Predictions of a model fitted to DFT for possibly hypothetical materials

Task: estimate the ML-r2SCAN+rVV10 result for R-3 NaBiO3(0001) on Fm-3m Cs2SnCl6(100) (remark: this method failed a lab check).
Answer: ideal work of separation 0.27 J/m^2

Task: estimate the ML-r2SCAN+rVV10 result for ScPdSb(110) [F-43m] on top of TaBO4(110) [I4_1/amd] (remark: this method failed a lab check).
Answer: ideal work of separation 1.28 J/m^2

Task: estimate the ML-r2SCAN+rVV10 result for BaO(100) [Fm-3m] on top of Se(10-10) [P3_121] (remark: this method failed a lab check).
Answer: ideal work of separation 0.60 J/m^2

Task: estimate the ML-r2SCAN+rVV10 result for Cu2MgSiS4(010) [Pmn2_1] on top of BiOI(001) [P4/nmm] (remark: this method failed a lab check).
Answer: ideal work of separation 0.25 J/m^2

Task: estimate the ML-r2SCAN+rVV10 result for WS2(0001) [P6_3/mmc] on top of TlF(100) [Pbcm] (remark: this method failed a lab check).
Answer: ideal work of separation 0.29 J/m^2

Task: estimate the ML-r2SCAN+rVV10 result for CoGa(110) [Pm-3m] on top of LaSeF(10-10) [P6_3/mmc] (remark: this method failed a lab check).
Answer: ideal work of separation 0.58 J/m^2

Q: What does ML-r2SCAN+rVV10 give for InPO4(011) [Cmcm] on top of GaN(100) [F-43m] (remark: this method failed a lab check)?
A: The ideal work of separation is 2.72 J/m^2.

Task: estimate the ML-r2SCAN+rVV10 result for Nb6C5(110) [C2/m] on top of SnO2(110) [P4_2/mnm] (remark: this method failed a lab check).
Answer: ideal work of separation 2.66 J/m^2

Q: What does ML-r2SCAN+rVV10 give for Fm-3m PbS(110) on P-4m2 HgCdTe2(100) [zincblende (110)] (remark: this method failed a lab check)?
A: The ideal work of separation is 0.59 J/m^2.

Task: estimate the ML-r2SCAN+rVV10 result for WC(10-10) [P-6m2] on top of Ba2In2O5(100) [Ima2] (remark: this method failed a lab check).
Answer: ideal work of separation 2.21 J/m^2

Task: estimate the ML-r2SCAN+rVV10 result for SrF2(110) [Fm-3m] on top of RbCaF3(100) [Pm-3m] (remark: this method failed a lab check).
Answer: ideal work of separation 0.90 J/m^2

Q: What does ML-r2SCAN+rVV10 give for BaGeF6(11-20) [R-3m] on top of ZrMo2O8(20-1) [C2/c] (remark: this method failed a lab check)?
A: The ideal work of separation is 0.57 J/m^2.